# A fitted model's guesses for known or invented materials (not calculations)

compound	theory	interfacial energy σ [J/m²]
Lu on ZnO(000-1)	ML-DFT (r2SCAN)	-7.1
interface between Cr3B4 and InP(110)	ML-DFT (r2SCAN)	1.7